* NaGaTi2O6 in R-3: ML-PBE0 (remark: without LO-TO splitting) highest zone-center phonon frequency 733 cm⁻¹
* Ba0.68Si0.32 metallic glass (density 2.523 g/cm³): ML-r2SCAN+rVV10 (remark: a learned potential made the glass) Young's modulus 34.0 GPa
* Te(10-10) (P3121)/YCuO2(11-20) (P63/mmc) heterojunction: ML-r2SCAN+rVV10 with HSE06 band edges valence offset (film less substrate) 0.81 eV
* amorphous Al2O3 covered by InTa, interfacial oxygen 2 nm⁻²: ML-r2SCAN (remark: a learned potential made the glass) unrelaxed work of separation 1.36 J/m²
* ErSc2PtAu4 in P2/m: ML-r2SCAN plasma frequency 4.45 eV
* Be2AlIn3O8 in P213, (110) surface: an ML model of the study of adsorption in HSE06 (starting from r2SCAN's structures) adsorption energy of O by HSE06 2.55 eV
* BaCu3O4 in Cmmm: ML-r2SCAN (remark: without LO-TO splitting) highest zone-center phonon frequency 609 cm⁻¹
* Mn2AuTe6 in Pbca: ML-r2SCAN plasma frequency 1.97 eV
* Ir3Ge4 in Pnma: ML-PBEsol resistivity at 300 K 61 μΩ cm
* AgPS2 in R-3: ML-r2SCAN+rVV10 mean lattice thermal conductivity with one isotope of each element at 300 K by the Boltzmann equation in r2SCAN 0.80 W/(m K)
* Sr6Hf3ZnBi8 in P-4m2: ML-r2SCAN resistivity at 300 K 79 μΩ cm
* Nb2RuGe3 in Amm2, (111) surface: ML-r2SCAN surface energy 1.58 J/m²
* Co in Im-3m, dilute Ge solute: ML-r2SCAN heat of solution from its element -0.39 eV
* Er3Si5 on H-terminated diamond(111): ML-r2SCAN interface energy 0.19 J/m²
* Ta2O5(100) (C2/c) with a HfS2(0001) (P-3m1) overlayer: ML-r2SCAN+rVV10 (remark: this method failed a lab check) work of separation 0.35 J/m²
* amorphous Ti69Sc15Sb14Sr2 oxide: an ML model of a learned potential density 4.35 g/cm³
* (11-20)-oriented Ta2Ni3Si surface in P63/mmc: ML-r2SCAN work function 4.57 eV
* a-Ga0.76Ca0.24Ox: an ML model of a learned potential density 4.02 g/cm³
* Tl3Y2AcSe6 in C2/m: ML-r2SCAN+rVV10 predicted band gap 1.63 eV
* interface of KNbO3 with LaLu0.75Y0.25O3 on a (001) LaScO3 substrate: an ML model of a dielectric-dependent hybrid + SOC (remark: this method failed a lab check) hole barrier from the first layer into the second -0.13 eV
* Ba2P2Se6 in P-1, (010) surface: ML-r2SCAN+rVV10 surface energy 0.32 J/m²
* KSr2Mg2S2F5 in I4/mmm: ML-HSE06 predicted band gap 4.47 eV
* a-Te0.51As0.22Sb0.18Se0.09: ML-r2SCAN+D3 (remark: a learned potential made the glass) formation energy 0.04 eV/atom
* Na3Li21As8Se32 in P1: ML-GW (G0W0 from r2SCAN) predicted band gap 2.70 eV
* Cr2Si in I4/mmm, (114) surface: ML-r2SCAN+rVV10 surface energy 2.35 J/m²
* ScF3(110) (Pm-3m)/GeS(001) (Pnma) heterojunction: ML-r2SCAN+rVV10 with HSE06 band edges valence offset (film less substrate) -6.02 eV
* Tl2HgZnCl6 in P-1: ML-r2SCAN+U+rVV10 hole mass 1.68 m_e
* MoGe in P213, (110) surface: ML-r2SCAN surface energy 1.78 J/m²
* Ga(010) bonded to RuO2(101) (rutile type): ML-r2SCAN+rVV10 (remark: this method failed a lab check) work of separation 2.18 J/m²
* C10H16Cl2N4O8 in P-1: ML-r2SCAN electronic permittivity 2.65
* interface of In0.125Al0.8125Ga0.0625As0.125P0.875 with AlAs on a (001) GaP0.625Sb0.375 substrate: ML-HSE06 + SOC (remark: this method failed a lab check) electron barrier from the first layer into the second 0.26 eV
* (001)-oriented Cu3Si2Ag4P12 surface in P21/c, from the bulk band edges: ML-r2SCAN ionization potential 4.86 eV